A fitted model's guesses for known or invented materials (not simulated directly)

When GaSb0.5As0.5/In0.5625Al0.25Ga0.1875P, strained to In0.125Al0.875Sb (001) is calculated with ML-HSE06+SOC (remark: this method failed a lab check), the hole barrier from the first layer into the second is 0.63 eV.

We ran ML-HSE06 on a learned potential's paths on Sb migration by the vacancy mechanism in Sb2Se2Te (space group R-3m) (charge: 3, path: the easiest) and found that its migration barrier is 0.97 eV.

We ran ML-r2SCAN and r2SCAN+rVV10 on MgSr2Sb2 (space group Cmc2_1, no. 36) and found that its electronic permittivity is 8.4.

When YbPd(110) on a WSi2(001) substrate is calculated with ML-r2SCAN+rVV10 (remark: this method failed a lab check), the work of separation is 2.96 J/m².

When the (111) surface of Cu3MoO6 (space group Ia-3) is calculated with an ML model of the study of adsorption in HSE06+D4 (starting from r2SCAN+rVV10's structures), the adsorption energy of CO by HSE06+D4 is -0.68 eV.

When Fr9K3In3GaAs8 (space group R-3) is calculated with ML-HSE06, the predicted band gap is 1.07 eV.

We ran ML-r2SCAN on V2Sc4O9(01-12) surface (space group P-3c1, no. 165) and found that its surface energy is 1.29 J/m².

We ran an ML model of a dielectric-dependent hybrid+SOC on NaSbO3/CaZrO3 on SrTiO3(001) (remark: this method failed a lab check) and found that its electron barrier from the first layer into the second is 3.38 eV.

We ran ML-r2SCAN+rVV10 on VAsTe2(2-1-12) surface (space group P-3, no. 147) and found that its work function is 4.86 eV.

When SnSe(100) [Pnma] on an Al(111) substrate is calculated with ML-r2SCAN+rVV10 (remark: this method failed a lab check), the work of separation is 0.66 J/m².

We ran ML-r2SCAN on amorphous In69Sn17Ga11La3 oxide (remark: a learned potential made the glass) and found that its static dielectric constant is 15.8.

We ran ML-HSE06 on Sr3Ce2Zr7P6W2N12 (space group C2/m, no. 12) and found that its predicted band gap is 0.41 eV.

When LaScO3(001) with a Sn(100) overlayer is calculated with ML-r2SCAN+rVV10 with HSE06 band edges, the electron barrier is 2.28 eV.

When Be(0001) on ZrN(001) (rock salt structure) is calculated with ML-r2SCAN+rVV10 (remark: this method failed a lab check), the work of separation is 2.42 J/m².

When crystalline Rh3Os on amorphous HfO2 is calculated with ML-r2SCAN (remark: a learned potential made the glass; this method failed a lab check), the effective work function is 4.83 eV.

We ran ML-r2SCAN on Ag6ZrY (space group Pmm2, no. 25) and found that its bulk modulus is 100 GPa.

When AlGeSbO6 (space group P-31c, no. 163) is calculated with ML-r2SCAN+U, the mean electron effective mass is 0.31 electron masses.

When migration of the O vacancy in Pa4Np2Te3O24 (space group C2/m, no. 12) (ion charge: 2, path: the easiest) is calculated with ML-r2SCAN on a learned potential's paths, the migration barrier is 1.04 eV.

We ran ML-r2SCAN on Pt5Be3 (space group Cmmm, no. 65) and found that its bulk modulus is 232 GPa.

When Pm-3m LaAlO3(110) on Cmcm BaPdS2(110) is calculated with ML-r2SCAN+rVV10 (remark: this method failed a lab check), the work of separation is 0.65 J/m².

We ran ML-r2SCAN with HSE06 band edges on the Sc2Pt–InGaAs2(110) interface (remark: this method failed a lab check) and found that its electron barrier is -0.22 eV.

We ran ML-r2SCAN+rVV10 with HSE06 band edges on RuSi(110) deposited on SrF2(110), coincidence cell 2 and found that its valence offset (film less substrate) is 5.37 eV.

When Cd7MgTeSe8(10-10) surface (space group P321, no. 150) is calculated with ML-r2SCAN+rVV10, the surface energy is 0.42 J/m².

We ran ML-r2SCAN+rVV10 on TaScCu2O6 (space group R3, no. 146) and found that its bulk modulus is 184 GPa.